Estimates, from a fitted model

For each compound: ML-estimated heat of formation [eV/atom]; ML-estimated thermal conductivity [W/(cm K)]; ML-estimated shear modulus [GPa]; ML-estimated volume per atom [Å³]
PdPt2 is -0.01, 0.66, 64, 14.90
CaH₄SeO₆ is -1.5, 0.0137, 17, 10.94
K₆BaZn₄P₂O₁₃ is -2.3, 0.0113, 25, 15.59
vanadium platinum tungsten nitride (V₂Pt₄W₆N₃) is -0.38, 0.108, 120, 12.96
potassium rubidium lanthanum bromide (KRb₂LaBr₆) is -2.1, 0.0060, 6.3, 40.0
K2S7 is -0.58, 0.0139, 7.2, 26.6
intermetallic Ni₂VIn is -0.15, 0.115, 45, 13.55
intermetallic Cr₇Ir₃ is -0.10, 0.103, 120, 12.80
Pt5Tl2 is -0.10, 0.112, 50, 17.30
Sm₂Se₂S is -2.3, 0.0158, 34, 25.2
CuOsF6 (R-3) is -1.8, 0.0218, 14, 13.03
zirconium hafnium nitride (Zr₀.₅Hf₀.₅N₀.₉₃₅) is -2.0, 0.62, 160, 11.87
Ba1.98Sr0.02MgF6 is -4.1, 0.0223, 33, 15.07
K2Mn2MoS8 is -0.9, 0.0156, 11, 24.3
intermetallic Pt₉Pd₁₃ is -0.02, 0.62, 59, 14.84
Cs2KGdCl6 is -2.5, 0.0084, 9, 34.5
TlH3 is 0.32, 0.0328, 10, 14.58
magnesium germanide (MgGe) is -0.21, 0.148, 31, 20.3
TeN₄O₄ is -0.03, 0.0180, 9, 15.04
AsMnNi2 is -0.33, 0.128, 30, 12.33
Al2Zn3As4 is -0.40, 0.0305, 40, 20.6
BaPtF6 is -2.6, 0.0120, 19, 14.43
TiZnNi is -0.35, 0.151, 58, 13.89
intermetallic InMn is -0.02, 0.201, 39, 18.13